# Properties predicted by machine learning (not simulated directly)

Q: What does ML-r²SCAN give for amorphous silicon strontium oxynitride (Sr/(Si+Sr) = 0.22, N/(N+O) = 0.07) (remark: a learned potential made the glass)?
A: The energy of formation is -2.85 eV/atom.

Task: estimate the ML-r²SCAN result for amorphous Ga60Al36Y4 oxynitride with 30% N (remark: a learned potential made the glass).
Answer: energy of formation -2.08 eV/atom